Machine-learning estimates, not calculations

Within ML-predicted r2SCAN+rVV10, P63/mmc Pt2Si3(0001) on P-3m1 BaMg2As2(0001) (remark: this method failed a lab check: work of separation) is found to have a work of interfacial separation of 1.5 J m-2.
a tetragonal Mo2B(211)/rhombohedral Ni3Se2(10-11) junction was studied in ML-predicted r2SCAN+rVV10, where its work of interfacial separation equals 3 J m-2.
a cubic CoSi(111)/cubic ZrMo2(111) junction was studied in ML-predicted r2SCAN+rVV10, where its work of interfacial separation equals 4.8 J m-2.
a monoclinic ScTaO4(010)/orthorhombic Si2N2O(110) junction was studied in ML-predicted r2SCAN+rVV10, where its work of interfacial separation equals 2.7 J m-2.
Within ML-predicted r2SCAN+rVV10, a cubic LuMg(111)/cubic LiGa(111) junction is found to have a work of interfacial separation of 1.7 J m-2.
an orthorhombic Ni2Si(100)/cubic TmTl(110) junction was studied in ML-predicted r2SCAN+rVV10, where its work of interfacial separation equals 3.1 J m-2.
Within ML-predicted r2SCAN+rVV10, a tetragonal ZnIn2Te4(100)/tetragonal MgGeAs2(001) junction is found to have a work of interfacial separation of 1.1 J m-2.
Pm-3m ThRh3(100) on Fm-3m LaSb(100) was studied in ML-predicted r2SCAN+rVV10, where its work of interfacial separation equals 3.1 J m-2.
a tetragonal Y2BiO2(101)/trigonal TiS2(0001) junction was studied in ML-predicted r2SCAN+rVV10 (remark: this method failed a lab check: work of separation), where its work of interfacial separation equals 1.1 J m-2.
Fm-3m VN(100) on Pnma SrCaSi(001) was studied in ML-predicted r2SCAN+rVV10 (remark: this method failed a lab check: work of separation), where its work of interfacial separation equals 1.1 J m-2.
a hexagonal ThNi2(0001)/monoclinic CuAl(11-2) junction was studied in ML-predicted r2SCAN+rVV10, where its work of interfacial separation equals 4.1 J m-2.
Within ML-predicted r2SCAN+rVV10, a rhombohedral CaPtF6(01-12)/cubic CdF2(111) junction is found to have a work of interfacial separation of 0.6 J m-2.